formula	space group	case	functional	remark	transition level above valence band (+1/0) [eV]
VMg2N3	Cmc2_1	Mo_{V}	ML-HSE06	further charges may be stable	2.41
Ti2HfCa3O9	Cm	V_{Hf}	ML-HSE06	further charges may be stable	1.25
CaGeSiO5	C2/c	Sb_{Ge}	ML-HSE06	further charges may be stable	4.65
CdRh2Se4	Fd-3m	Se vacancy	ML-HSE06	further charges may be stable	0.61
C7H7BrN2S	P-1	V_{N}	ML-HSE06	further charges may be stable	0.93
BiAl2S4	P4/nnc	I on S's site	ML-r2SCAN with HSE06 band edges	further charges may be stable	2.52
Mg3HgO4	Cmmm	Au on O's site	ML-HSE06	further charges may be stable	1.64
Mg2HgSe3	Cc	V_{Se}	ML-HSE06	further charges may be stable	1.18
ZnO	F-43m	Ni_{Zn}	ML-r2SCAN with HSE06 band edges	further charges may be stable	1.17
CuSrAs	P6_3/mmc	Zn_{Cu}	ML-HSE06	further charges may be stable	0.50
ScAgCl4	I4/mcm	V_{Sc}	ML-r2SCAN with HSE06 band edges	further charges may be stable	0.44
B	Pnnm	interstitial H	ML-r2SCAN with HSE06 band edges	further charges may be stable	2.19
ZnTe	F-43m	Zn on Te's site	ML-HSE06	further charges may be stable	0.99
La2Zr2O7	Fd-3m	Sn on Zr's site	ML-r2SCAN with HSE06 band edges	further charges may be stable	0.70
PtSm2BaO5	P4/mbm	N_{O}	ML-r2SCAN with HSE06 band edges	further charges may be stable; 4f levels left out	1.02
Sc2CaO4	Cmcm	H_{O}	ML-HSE06	further charges may be stable	4.39
ZnMgK2P2	Ibam	P_{K}	ML-r2SCAN with HSE06 band edges	further charges may be stable	0.58
ZnGeO3	R3c	Al on Zn's site	ML-r2SCAN with HSE06 band edges	further charges may be stable	3.66
CuCeClSe	P2_1/c	substitutional vanadium on the Cu site	ML-r2SCAN with HSE06 band edges	further charges may be stable	1.37
Pd3Ta2Se8	Pbam	W_{Ta}	ML-DD-RSH-CAM	further charges may be stable	0.91
Cu2BiSbS4	Pmn2_1	S_{i}	ML-r2SCAN with HSE06 band edges	further charges may be stable	0.48
Ga4GeO8	C2/m	Cr_{Ga}	ML-HSE06	further charges may be stable	1.23
Al4BaO7	Pmn2_1	K_{Ba}	ML-DD-RSH-CAM	further charges may be stable	0.98
Ag2In2SeS3	C2	F on Se's site	ML-r2SCAN+rVV10 with HSE06 band edges	further charges may be stable	1.33